Surrogate-model predictions

| crystal | symmetry | system | theory | result |
|---|---|---|---|---|
| o-HfO2 | Pca21 | complex formed by H in an interstitial position and a Fe dopant on a Hf site | ML-predicted hybrid DFT (HSE06) | E_bind (energy cost of separating the pair) for Fe_Hf^- + H_i^+ → (Fe_Hf-H_i)^0 0.48 eV |
| Ge | - | complex formed by substitutional Sn and substitutional Ba | surrogate hybrid DFT (HSE06) | E_bind (energy cost of separating the pair) for Ba_Ge^+ + Sn_Ge^0 → (Ba_Ge-Sn_Ge)^+ 0.36 eV |
| AlN | - | complex formed by a vacancy on the Al sublattice and a Sn dopant on an Al site | ML-estimated hybrid DFT (HSE06) | E_bind (energy cost of separating the pair) for Sn_Al^+ + V_Al^- → (Sn_Al-V_Al)^0 1.05 eV |
| sapphire (Al2O3) | - | complex formed by vanadium in an interstitial position and a vacancy on the Al sublattice | ML-estimated hybrid DFT (HSE06) | E_bind (energy cost of separating the pair) for V_Al^3- + vanadium_i^0 → (V_Al-vanadium_i)^3- 1.07 eV |
| InGaZnO4 | P2/m | complex formed by a Li dopant on a Zn site and an Ag dopant on a Zn site, an ordered alloy | surrogate hybrid DFT (HSE06) | E_bind (energy cost of separating the pair) for neutral defects 0.35 eV |
| β-Ga2O3 | C2/m | Hf on Ga's site next to interstitial Li | estimated hybrid DFT (HSE06) | E_bind (energy cost of separating the pair) for Hf_Ga^+ + Li_i^+ → (Hf_Ga-Li_i)^2+ -0.39 eV |
| α-quartz SiO2 | P3221 | complex formed by H in an interstitial position and a P dopant on a Si site | ML-hybrid DFT (HSE06) | E_bind (energy cost of separating the pair) for P_Si^+ + H_i^+ → (P_Si-H_i)^2+ -1.18 eV |
| 4H-SiC | - | complex formed by a Ti dopant on a C site and a Re dopant on a C site | ML-predicted hybrid DFT (HSE06) | E_bind (energy cost of separating the pair) for Re_C^2+ + Ti_C^0 → (Re_C-Ti_C)^2+ 0.61 eV |
| bixbyite In2O3 | Ia-3 | complex formed by a Zn dopant on an In site and a Ca dopant on an In site | ML-predicted hybrid DFT (HSE06) | E_bind (energy cost of separating the pair) for neutral defects 1.09 eV |
| argutite (GeO2) | - | complex formed by a Ga dopant on a Ge site and an As dopant on an O site | estimated hybrid DFT (HSE06) | E_bind (energy cost of separating the pair) for As_O^5+ + Ga_Ge^- → (As_O-Ga_Ge)^4+ 2.61 eV |
| monoclinic ZrO2 | P21/c | Ag on Zr's site next to Si on O's site | estimated hybrid DFT (HSE06) | E_bind (energy cost of separating the pair) for neutral defects 7.43 eV |
| zinc-blende InP | F-43m | Ca on In's site next to a vacancy of P | estimated hybrid DFT (HSE06) | E_bind (energy cost of separating the pair) for neutral defects 2.03 eV |
| zinc-blende GaAs | F-43m | vacancy of Ga next to interstitial Na | ML-estimated hybrid DFT (HSE06) | E_bind (energy cost of separating the pair) for V_Ga^2- + Na_i^+ → (V_Ga-Na_i)^- 1 eV |
| ZnO | - | complex formed by Li in an interstitial position and a F dopant on an O site | surrogate hybrid DFT (HSE06) | E_bind (energy cost of separating the pair) for F_O^+ + Li_i^+ → (F_O-Li_i)^2+ -0.54 eV |
| C | Fd-3m | N on C's site next to Ti on C's site | ML-hybrid DFT (HSE06) | E_bind (energy cost of separating the pair) for N_C^- + Ti_C^0 → (N_C-Ti_C)^- 2.67 eV |
| tetragonal SrTiO3 | I4/mcm | complex formed by a Te dopant on an O site and a Ga dopant on an O site | ML-estimated hybrid DFT (HSE06) | E_bind (energy cost of separating the pair) for E_F at the CBM 0.41 eV |
| c-BN | - | complex formed by a Sn dopant on a B site and a Ga dopant on a B site | ML-estimated hybrid DFT (HSE06) | E_bind (energy cost of separating the pair) for Ga_B^0 + Sn_B^+ → (Ga_B-Sn_B)^+ -0.33 eV |
| Si | - | complex formed by Li in an interstitial position and substitutional Sb | ML-estimated hybrid DFT (HSE06) | E_bind (energy cost of separating the pair) for neutral defects -0.1 eV |
| HfZrO4 | Pc | N on O's site next to Sb on Hf's site, an ordered alloy | estimated hybrid DFT (HSE06) | E_bind (energy cost of separating the pair) for N_O^- + Sb_Hf^+ → (N_O-Sb_Hf)^0 0.73 eV |
| Si2N2O | Cmc21 | P on Si's site next to interstitial C | ML-estimated hybrid DFT (HSE06) | E_bind (energy cost of separating the pair) for E_F at the CBM -0.89 eV |
| GaP | - | complex formed by a W dopant on a Ga site and a Mg dopant on a Ga site | ML-hybrid DFT (HSE06) | E_bind (energy cost of separating the pair) for Mg_Ga^- + W_Ga^0 → (Mg_Ga-W_Ga)^- 0.1 eV |
| 2H-WS2 | - | complex formed by Cr in an interstitial position and Cl in an interstitial position | surrogate hybrid DFT (HSE06) | E_bind (energy cost of separating the pair) for E_F at the VBM -0.37 eV |
| 2H-MoS2 | - | complex formed by a Si dopant on a Mo site and a Ca dopant on a Mo site | ML-hybrid DFT (HSE06) | E_bind (energy cost of separating the pair) for E_F at midgap 0.53 eV |
| rutile SnO2 | - | complex formed by a Sb dopant on a Sn site and a La dopant on a Sn site | ML-hybrid DFT (HSE06) | E_bind (energy cost of separating the pair) for neutral defects 2.69 eV |